amorphous Al66Sb34 oxynitride with 6% N; ML-r2SCAN+rVV10 (remark: a learned potential made the glass); density: 4.42 g/cc